Throughout this document, values are a machine-learned model's estimates of what the named functional would produce, not calculations or measurements. Some random noise has been added.

The ML-estimated HSE06 binding energy (separated minus paired, all defects neutral) for zinc-blende BAs with interstitial Al sitting right next to the F interstitial is about 1.35 eV.
Our ML-estimated HSE06 estimate of the pairwise binding energy for an interstitial Ni atom as a nearest neighbour of interstitial Al in ZnTe (remark: all defects neutral) is about 1.74 eV.
The entry for Be substituting for Te as a nearest neighbour of the H-on-Mo substitution in monolayer MoTe2 records the ML-estimated HSE06 neutral-pair binding energy (positive when the pair is more stable than its separate neutral parts) as about 2.2 eV.
The ML-estimated HSE06 functional places the pairwise binding energy for Ru at a site normally held by Mo adjacent to a single Ni interstitial in bulk 2H-MoS2 (remark: all defects neutral) at 1.0 eV.
This section concerns the Zn_i defect as a nearest neighbour of an interstitial F atom in zinc-blende BAs, whose defect-pair binding energy (all species neutral, positive for attraction) in ML-estimated HSE06 is 1.67 eV.
The ML-estimated HSE06 value of the defect-defect binding energy for the Sr_B substitutional defect as a nearest neighbour of one O atom in place of a host N atom in BN (P63/mmc) (remark: all defects neutral) is 5.71 eV.
For the neutral-state binding energy for a vacancy left by a missing O atom and the H_O substitutional defect side by side in BeO (P63mc), the ML-estimated HSE06 value is about 0.8 eV.
Using ML-estimated HSE06, we find that the neutral-state binding energy for the 1NN complex of a vacancy left by a missing Zr atom with substitutional Sn on the Zr site in ZrSiO4 is 0.08 eV.
If you need the binding energy (drop in energy from two distant neutral defects to one neutral pair) for GaSb containing one F atom in place of a host Sb atom and B at a site normally held by Ga as nearest neighbours, ML-estimated HSE06 gives 0.3 eV.
As for a pair of adjacent defects in BN (F-43m) comprising the B interstitial and the Mn-on-B substitution, the binding energy (separated minus paired, all defects neutral) with ML-estimated HSE06 comes out at about 0.8 eV.
